Values estimated by a neural network for materials that may not exist (not calculations):

With ML-r²SCAN, we obtain for hexagonal FO<sub>12</sub>Sn<sub>5</sub>V<sub>3</sub> (#176) an E<sub>f</sub> of -2.05 eV/atom.
Calculations on a cubic BiCs<sub>2</sub>RbTe<sub>3</sub>(100) slab (#198) with ML-r2SCAN+rVV10 yield a VBM depth below vacuum of 4.10 eV.
Calculations on crystalline Zr<sub>3</sub>MoN<sub>4</sub> in contact with a-Al<sub>2</sub>O<sub>3</sub>, interfacial oxygen 4.5 nm⁻² with ML-r²SCAN (remark: a learned potential made the glass; this method failed a lab check) yield a metal gate effective work function of 4.74 eV.
With ML-r2SCAN+rVV10, we obtain for amorphous Al77Ir23 oxide (remark: a learned potential made the glass) an elastic modulus of 145 GPa.